monoclinic CdAl$_{2}$F$_{8}$ [C2/m] by ML-r2SCAN shifted to the HSE06 gap -> Abbe's number 109